Bi₃GdInO₁₂Sc₃ (I4₁/a, no. 88), temperature: 300 K | ML-r2SCAN+U | isotopically pure κph 1.6 W m⁻¹ K⁻¹
Br₄Ca₄STe (R3̄, no. 148) | ML-r2SCAN+rVV10 | average electron effective mass 0.8 m_0
Cu2WS4 (I-42m) | ML-r2SCAN+D4 | bulk modulus B 29 GPa
CdAs (Pmma) | ML-r2SCAN+rVV10, with HSE06's ε∞ | total (electronic + ionic) dielectric constant 20